Estimated by a model fitted to DFT

compound; symmetry; system; theory; remark; (0/−1) charge transition level above the VBM [eV]
ZrHfO4; Pc, No. 7; complex of Zn at the Hf position and Ca at the Zr position, ordered mixed crystal; ML-estimated HSE06; shallow levels aren't counted; 1.12